Crystal & Space group & Case & Method & Remark & Formation energy with Fermi level in mid gap [eV] \\
\hline
Bi4(P2Se6)3 & P-1 & Sb on Se's site, in the growth that favours it most & ML-r2SCAN+rVV10 with HSE06 band edges & further charges may be stable & 1.31 \\